{"formula": "amorphous Al46Zr32Li22 oxide", "xc": "ML-DFT-r2SCAN", "remark": "a learned potential made the glass", "static dielectric constant ε0": 13.3}
{"formula": "melt-quenched amorphous Ge0.37Sb0.08Se0.55", "xc": "ML-DFT-r2SCAN", "remark": "a learned potential made the glass", "static dielectric constant ε0": 18.3}
{"formula": "melt-quenched amorphous titanium silicon gallium oxynitride (Si/(Ti+Si+Ga) = 0.36, Ga/(Ti+Si+Ga) = 0.24, N/(N+O) = 0.28)", "xc": "ML-DFT-r2SCAN", "remark": "a learned potential made the glass", "static dielectric constant ε0": 13.9}
{"formula": "amorphous Ge44Si32Se24", "xc": "ML-DFT-r2SCAN", "remark": "a learned potential made the glass", "static dielectric constant ε0": 16.4}
{"formula": "amorphous Ge69Bi16Ga9Sb6 oxide", "xc": "ML-DFT-r2SCAN", "remark": "a learned potential made the glass", "static dielectric constant ε0": 9.0}
{"formula": "amorphous Si46Hf34Zr20 oxide", "xc": "ML-DFT-r2SCAN", "remark": "a learned potential made the glass", "static dielectric constant ε0": 10.4}
{"formula": "amorphous Al42B38Hf20 oxide", "xc": "ML-DFT-r2SCAN", "remark": "a learned potential made the glass", "static dielectric constant ε0": 8.5}
{"formula": "melt-quenched amorphous Al0.56Ti0.44O1.72", "xc": "ML-DFT-r2SCAN", "remark": "a learned potential made the glass", "static dielectric constant ε0": 16.2}